Values estimated by a neural network (not first-principles results)

When HfMg6Ti2Mo2Rh6 [P3m1, no. 156] is calculated with ML-DFT (r2SCAN), the plasma frequency is 2.89 eV.
We ran ML-r2SCAN+rVV10 with HSE06 band edges on Pnma NaMgF3(001) on Im-3 CoSb3(110) and found that its valence band lineup (NaMgF3 measured from CoSb3) is -6.27 eV.
When IrP3O9 [P21/c] is calculated with ML-r2SCAN and HSE06, the static dielectric constant ε_0 is 4.39.
When amorphous Zr50Ti33Al17 oxide is calculated with ML-r2SCAN with HSE06's shift (remark: a learned potential made the glass; this method failed a lab check), the estimated Tauc optical gap is 4.34 eV.
We ran ML-HSE06 + spin-orbit coupling on In0.5Ga0.5As0.9375P0.0625/AlAs0.8125Sb0.1875 on InP(110) (remark: this method failed a lab check) and found that its conduction band lineup (AlAs0.8125Sb0.1875 measured from In0.5Ga0.5As0.9375P0.0625) is 0.76 eV.
When CuHg2FeTe4(010) [Pmn21, no. 31] (from the bulk band edges) is calculated with ML-hybrid DFT (HSE06), the IP is 5.24 eV.
When trigonal MgAl2C2(10-11)/cubic GaAs(100) is calculated with ML-r2SCAN+rVV10 with HSE06 band edges, the valence band lineup (MgAl2C2 measured from GaAs) is -0.20 eV.
We ran ML-r2SCAN with HSE06's shift on amorphous Ca74Nb18Ni8 oxide (remark: a learned potential made the glass; this method failed a lab check) and found that its estimated Tauc optical gap is 4.47 eV.
We ran ML-DFT (r2SCAN) on the Ta3In–SiO2 interface (remark: a learned potential made the glass) and found that its unrelaxed interfacial separation energy per unit area is 0.70 J/m².
We ran ML-HSEsol on Li12Ge2S5 [R-3m, no. 166] and found that its estimated E_gap is 1.31 eV.
We ran ML-DFT (r2SCAN) on LaSiPd6 [P4/mmm, no. 123] and found that its plasma frequency is 3.51 eV.
When RbBaHfTaO6 [Cmcm] is calculated with ML-DFT (r2SCAN), the static dielectric constant ε_0 is 50.6.